# A fitted model's guesses for materials that may not exist (not calculations)

[ML-HSE06] Sr₃(BH₄)₃(BO₃) in Cmc2₁, no. 36: below-bandgap Fresnel reflectance = 0.0602
[ML-r²SCAN+rVV10 shifted to the HSE06 gap] DyYAl₂Br₁₂ in P312, no. 149: ordinary refractive index at 589 nm = 1.84
[ML-r²SCAN+rVV10] Al₃H₆LiO₇As in P-1, no. 2: pressure coefficient of the band gap dE_g/dP = 30 meV/GPa
[ML-r²SCAN+SOC] K3LiCe2Se6 in C2/m: SOC-corrected r2SCAN band gap = 1.12 eV